# Values estimated by a neural network for possibly hypothetical materials

ML-DFT (r2SCAN) run on Mo3Nb on amorphous Al2O3 (remark: a learned potential made the glass; this method failed a lab check) finished: effective work function (EWF) = 3.95 eV
ML-r2SCAN+rVV10 run on amorphous Ge-Ga-Se (28 at.% Ga and 28 at.% Se, balance Ge) (remark: a learned potential made the glass) finished: formation energy per atom (E_form) = -0.17 eV/atom
ML-r2SCAN+rVV10 with HSE06 band edges run on GaAl2As3 (#9), As-on-Ga antisite defect, at the allowed chemical potentials that minimize its formation energy (remark: further charges may be stable) finished: formation energy for E_F in the middle of the band gap = 1.68 eV
ML-hybrid DFT (HSE06) run on Mg2SnSiAs4 (#82), P substitutional on Sn (remark: further charges may be stable) finished: transition level ε(0/-1) measured from the VBM = 1.71 eV
ML-DFT (r2SCAN) run on Ca2Cu4Si3P (#99) finished: unscreened plasma frequency = 4.82 eV
ML-r2SCANh run on Na2Se2O5 (#11) finished: electronic dielectric constant = 2.69
ML-r2SCAN+rVV10 with HSE06 band edges run on 1L-PbI2 on an indium(101) electrode (remark: this method failed a lab check) finished: n-type SBH = -0.26 eV
ML-r2SCAN+rVV10 run on P-3m1 TiSe2(0001) on F-43m AlAs(110) (remark: this method failed a lab check) finished: work per unit area to separate the interface into two free surfaces = 0.24 J/m²
ML-r2SCAN with HSE06 band edges run on c-BN(001) with an erbium overlayer (remark: this method failed a lab check; 4f levels left out) finished: n-type SBH = 3.45 eV
ML-r2SCAN with HSE06's shift run on amorphous B70Mg22Si8 oxynitride with 73% N (remark: a learned potential made the glass; this method failed a lab check) finished: predicted Tauc bandgap E_g = 4.58 eV
ML-DFT (r2SCAN) run on Ni3Au2Al (#65) finished: shear elastic modulus = 55 GPa
an ML model of the study of adsorption in HSE06 (starting from r2SCAN's structures) run on Sc3Cu3Ga8 (Immm), (001) surface finished: ΔE_ads(CO) at the HSE06 level = -1.33 eV
ML-DFT (r2SCAN) run on Y6NbV2Ni3 (Pm), (11-1) surface finished: energy of fluorine adsorption with the regularized-restored SCAN (r²SCAN) functional = -3.25 eV
ML-DFT (r2SCAN) run on HfVN2 (P63/mmc), (10-11) surface finished: work function φ = 3.29 eV
ML-DFT (r2SCAN) run on TiGeGa (#15), neutral Ge-site vacancy, Ge-rich finished: formation energy E_f = 1.73 eV
ML-hybrid DFT (HSE06) run on BaCe2O5 (#12) finished: electronic dielectric constant = 4.47
ML-r2SCAN+rVV10 run on amorphous zinc hafnium tantalum lanthanum oxide (Zn0.31Hf0.3Ta0.24La0.15O1.735) (remark: a learned potential made the glass) finished: material density = 7.72 g/cc
ML-DFT (r2SCAN) run on Sc3SbP (#59) finished: shear elastic modulus = 48.9 GPa
ML-hybrid DFT (HSE06) run on NaO3(110) surface (#44), from the bulk band edges finished: E_vac − E_VBM = 6.94 eV
ML-r2SCAN with HSE06's shift run on amorphous S-Sb-Sr (41 at.% Sb and 7 at.% Sr, balance S) (remark: a learned potential made the glass; this method failed a lab check) finished: predicted Tauc bandgap E_g = 1.51 eV
ML-r2SCAN+rVV10 run on amorphous Li-Ge-Se (26 at.% Ge and 5 at.% Se, balance Li) (remark: a learned potential made the glass) finished: material density = 3.04 g/cc
ML-DFT (r2SCAN) run on AgWAsO6 (#163) finished: shear elastic modulus = 26.8 GPa
ML-DFT (r2SCAN) run on HfSn3F12 (#2) finished: electron effective mass m* = 1.19 m_e
ML-r2SCAN+rVV10 run on Cs2MnS2 (Ibam) finished: r2SCAN-BTE orientationally averaged lattice thermal conductivity at 300 K in the isotopically pure limit = 1.13 W m-1 K-1
ML-HSEsol run on LiCaBr3I2 (#46) finished: electronic dielectric constant = 4.26
ML-r2SCAN+rVV10 run on two-layer Sn2Ga2S5 slab (remark: this method failed a lab check) finished: energy per unit area required to separate the layers = 0.331 J/m²
ML-hybrid DFT (HSE06) run on BiMoO4Br(110) surface (#12), from the bulk band edges finished: E_vac − E_VBM = 8.13 eV
ML-DFT (r2SCAN) run on Li3Ga(PO4)2 (#12) finished: effective mass of holes = 2.46 m_e
ML-hybrid DFT (HSE06) run on NaPO3NH3 (P63), C on O's site (remark: further charges may be stable) finished: transition level ε(0/-1) measured from the VBM = 5.53 eV
ML-HSE06 with spin–orbit coupling run on In0.25Al0.3125Ga0.4375N/CdO on ZnO(0001) (remark: this method failed a lab check) finished: ΔE_v (first layer relative to the second layer) = -0.36 eV
ML-DFT (r2SCAN) run on MgIrSi (P213) finished: unscreened plasma frequency = 3.56 eV
ML-r2SCAN+rVV10 run on Ce(001) on TiSi-ended Ti5Si3(10−11) (Mn5Si3 structure) (remark: this method failed a lab check) finished: reversible work per unit area to separate the interface into two free surfaces = 2.90 J/m²